Surrogate-model predictions for materials that may not exist (not calculations)

ML-r2SCAN meta-GGA predicts that Ni3PtCo4 in No. 123 has an ε1 at 633 nm of -11.9.
ML-r2SCAN meta-GGA gives Ca5Sn3 in P4/mmm an ε1 at 633 nm of 10.2.
ML-r2SCAN meta-GGA predicts that SrZnSi2 in No. 63 has an ε1 at 633 nm of 1.3.
ML-r2SCAN meta-GGA predicts that Zn3Pd4Cu in No. 129 has an ε1 at 633 nm of -8.2.
ML-r2SCAN meta-GGA gives Yb2Ta9Si6 in No. 147 an ε1 at 633 nm of 4.5.
ML-r2SCAN meta-GGA predicts that La2RhAu3Ga4 in No. 115 has an ε1 at 633 nm of -4.9.
ML-r2SCAN meta-GGA predicts that MnNi6Ag5 in No. 71 has an ε1 at 633 nm of -7.5.
ML-r2SCAN meta-GGA gives EuFe2Si2 in No. 139 an ε1 at 633 nm of 1.6.